Task: estimate the ML-DD-RSH-CAM result for lithium on the mercury site (Li_Hg) in mercury cadmium telluride (HgCd2Te3) [Cmc2_1] (remark: further charges may be stable).
Answer: (0/1-) CTL above the VBM 0.01 eV

Q: What does ML-DFT-r2SCAN give for EuSr3C2N2 [R-3m]?
A: The shear modulus is 24.2 GPa.